Machine-learning estimates, not calculations

Task: estimate the ML-estimated HSE06 result for the Re_Hf-Vac_O associate in monoclinic HfO₂ (P2₁/c, #14).
Answer: binding energy (isolated defects minus complex) for neutral pair from neutral constituents 0.93 eV